Estimated by a model fitted to DFT

ML-predicted HSE06 gives a hydrogen interstitial defect complexed with a manganese interstitial defect (Hᵢ–Mnᵢ) in 4H-CSi a binding energy (positive if they attract) (H_i(-1) + Mn_i(0) → H_i–Mn_i(-1)) of 0.74 eV. ML-estimated HSE06 gives substitutional oxygen on the arsenic site complexed with substitutional phosphorus on the arsenic site (OAs–PAs) in zincblende AsGa a binding energy (positive if they attract) (Fermi level at mid-gap) of 0.1 eV. ML-predicted HSE06 gives Ta on W's site next to interstitial Na in 2H-WSe2 in P63/mmc a binding energy (positive if they attract) (Ta_W(-1) + Na_i(+1) → Ta_W–Na_i(0)) of 0.39 eV. ML-estimated HSE06 gives Ta on Zr's site next to interstitial Li in HfZrO4 in Pc (an ordered alloy) a binding energy (positive if they attract) (Ta_Zr(+1) + Li_i(+1) → Ta_Zr–Li_i(+2)) of -0.04 eV. ML-HSE06 predicts that substitutional silver on the tungsten site complexed with substitutional molybdenum on the tungsten site (AgW–MoW) in 2H-S₂W in P6₃/mmc, no. 194 has a binding energy (positive if they attract) (Ag_W(-1) + Mo_W(0) → Ag_W–Mo_W(-1)) of 0 eV. ML-HSE06 gives substitutional aluminum on the silicon site complexed with substitutional tin on the silicon site (AlSi–SnSi) in beta-N₄Si₃ a binding energy (positive if they attract) (Al_Si(-1) + Sn_Si(0) → Al_Si–Sn_Si(-1)) of -0.09 eV. ML-HSE06 gives substitutional oxygen on the sulfur site complexed with substitutional yttrium on the molybdenum site (OS–YMo) in 2H-MoS₂ a binding energy (positive if they attract) (Fermi level at the conduction band's bottom) of 0.7 eV. surrogate HSE06 predicts that a carbon interstitial defect complexed with a carbon interstitial defect (Cᵢ–Cᵢ) in cubic InP in F4̄3m, no. 216 has a binding energy (positive if they attract) (between neutral defects) of 2.41 eV.